Surrogate-model predictions for possibly hypothetical materials.

1. (11-24)-oriented PbPtSr surface (P63/mmc, hexagonal): ML-DFT-r2SCAN E_vac − EF 3.4 eV
2. Ba3P4Sc2 (C2/c, monoclinic): ML-DFT-HSE06 predicted electronic band gap 1.9 eV
3. (100)-oriented IrLa5Ni2 surface (Pbam, orthorhombic): ML-r²SCAN+rVV10 E_vac − EF 2.7 eV
4. (110)-oriented AgNi2V surface (Fm-3m, cubic): ML-RPBE E_ads(C) from RPBE 1.6 eV
5. KNbO3/KTa0.25Nb0.75O3 on KNb0.75Sb0.25O3(001): an ML model of a dielectric-dependent hybrid with spin–orbit coupling (remark: this method failed a lab check) valence-band offset (KNbO3 minus KTa0.25Nb0.75O3) 0.0 eV
6. (10-11)-oriented Ga3Mg3N5 surface (R3m, rhombohedral): ML-DFT-r2SCAN surface formation energy 1.7 J/m2
7. monolayer ZrSe3 on RuO2(110): ML-r²SCAN+rVV10 unrelaxed work of adhesion 0.6 J/m2
8. bilayer Ta2S: ML-r²SCAN+rVV10 (remark: this method failed a lab check) work of adhesion (Wad) 0.62 J/m2
9. Ti(0001) coating on SiO2(111) (α-cristobalite type): ML-r²SCAN+rVV10 (remark: this method failed a lab check) separation work 2.2 J/m2
10. BaO3Pd (Cm, monoclinic): ML-DD-RSH-CAM with spin-orbit coupling predicted electronic band gap 3.7 eV
11. BaZrO3/SrSnO3 heterojunction grown on KTaO3(001): an ML model of a dielectric-dependent hybrid with spin–orbit coupling (remark: this method failed a lab check) conduction-band offset (SrSnO3 minus BaZrO3) -1.1 eV
12. Na2In2SeO3 (C2), (101) surface: ML-r²SCAN+rVV10 surface formation energy 0.8 J/m2
13. BrI2RbSn (P21/m, monoclinic): ML-r²SCAN+rVV10 effective mass of holes 0.7 m₀
14. single-layer GaS on a Sc(10-10) electrode: ML-r²SCAN+rVV10 with HSE06 band edges (remark: this method failed a lab check) φBn 1.7 eV
15. Lu4Se4S3 (Amm2): ML-DFT-r2SCAN static k value 18
16. a-Ga0.06Si0.06Sb0.78Se0.1: ML-DFT-HSE06 (remark: a learned potential made the glass) predicted energy gap excluding band tails 1.3 eV
17. BaFFeO4Sr2 (P3, trigonal): ML-DFT-r2SCAN effective mass of holes 21 m₀
18. RuGe12 (I4/mmm): ML-DFT-r2SCAN bulk modulus 78 GPa
19. Li3MoNaO5 (P-1, triclinic), for T = 300 K: ML-r²SCAN+U isotopically pure lattice thermal conductivity 3.1 W/(m·K)
20. a-Si0.42As0.09Se0.49: an ML model of a learned potential density (d) 3.3 g/cc
21. ferroelectric orthorhombic HfO2(100) with a rock-salt PaAs(100) overlayer: ML-r²SCAN+rVV10 (remark: this method failed a lab check) ideal work of separation (W_sep) 1.7 J/m2
22. MgGe2O5 (Pbam), (201) surface, from the bulk band edges: ML-DFT-HSE06 VBM depth below vacuum 8.8 eV
23. TbNi4Si (Cmmm): ML-DFT-HSE06 formation energy from the elements -0.6 eV atom⁻¹
24. AgO2Y (P212121, orthorhombic), yttrium antisite on the silver site: ML-DFT-HSE06 (remark: further charges may be stable) trap level Et − Ev (+/0) 2.6 eV